These calculated values have been blurred a little, so none is exact

approximate HSE06 gives Al on Zr's site next to Ti on Hf's site in Hf0.5Zr0.5O2 in hafnia's polar orthorhombic form, with Hf and Zr in alternate (001) planes (remark: the host may rearrange around Al_Zr–Ti_Hf(+1); the host may rearrange around Al_Zr–Ti_Hf(+2)) a ε(+2/+1) − E_V of 0.39 eV.
approximate HSE06 predicts that the N_O-Si_Zr complex in monoclinic ZrO2 in P21/c has a E(+3/+2) − E_VBM of 2.14 eV.
approximate HSE06 gives the Mg_Al-Ti_Al complex in α-Al2O3 a transition level above valence band (0/-1) of 4.38 eV.
approximate HSE06 gives substitutional Au on the Si sublattice next to interstitial F in diamond cubic Si in Fd-3m a +2/+1 level relative to the VBM of -0.35 eV.
approximate HSE06 predicts that Si on Hf's site next to interstitial O in polar orthorhombic HfO2 has a ε(+1/0) − E_V of 0.76 eV.
approximate HSE06 predicts that gallium at an arsenic site paired with a lithium atom at an interstitial site in cubic GaAs has a ε(+1/0) − E_V of 0.55 eV.
approximate HSE06 predicts that the Hf_Al substitutional defect and one O atom in place of a host N atom side by side in wurtzite AlN in P63mc has a transition level above valence band (-1/-2) of 5.94 eV.